Surrogate-model predictions

Within estimated r2SCAN+rVV10, Ti2Se(010) [Pnnm]/BaCu4S3(010) [Cmcm] (remark: this method failed a lab check: work of separation) is found to have a work of separation (WoS) of 1.4 J/m^2.
Within estimated r2SCAN+rVV10, PtAl(100) [P213]/MgS(100) [Fm-3m] (remark: this method failed a lab check: work of separation) is found to have a work of separation (WoS) of 0.7 J/m^2.
Within estimated r2SCAN+rVV10, PrHg(111) [Pm-3m]/YH2(111) [Fm-3m] is found to have a work of separation (WoS) of 1.2 J/m^2.
Li(110) [Im-3m]/YNi2(100) [Fd-3m] was studied in estimated r2SCAN+rVV10, where its work of separation (WoS) equals 1.8 J/m^2.
Within estimated r2SCAN+rVV10, Cs2ZrCl6(111) [Fm-3m]/PbTi3O7(001) [P21/m] is found to have a work of separation (WoS) of 0.5 J/m^2.
Mo5Si3(110) [I4/mcm]/NiS(11-20) [R3m] was studied in estimated r2SCAN+rVV10, where its work of separation (WoS) equals 3.1 J/m^2.
Within estimated r2SCAN+rVV10, Cmcm ZrSi2(021) on P-3m1 MgI2(0001) (remark: this method failed a lab check: work of separation) is found to have a work of separation (WoS) of 0.3 J/m^2.
P-3m1 Sc2C(01-11) on P6/mmm FeSn(0001) was studied in estimated r2SCAN+rVV10, where its work of separation (WoS) equals 2.7 J/m^2.
Within estimated r2SCAN+rVV10, Pm-3m PdCu3(100) on I-42m Cu2CdGeSe4(001) (remark: this method failed a lab check: work of separation) is found to have a work of separation (WoS) of 1.7 J/m^2.
I4/m Ti5Se4(110) on R-3m Bi3Se4(0001) was studied in estimated r2SCAN+rVV10, where its work of separation (WoS) equals 0.7 J/m^2.
Within estimated r2SCAN+rVV10, Sc2C(01-11) [P-3m1]/SrO(100) [Fm-3m] (remark: this method failed a lab check: work of separation) is found to have a work of separation (WoS) of 0.9 J/m^2.
Mo(111) [Im-3m]/MgPd(110) [Pm-3m] was studied in estimated r2SCAN+rVV10, where its work of separation (WoS) equals 2.9 J/m^2.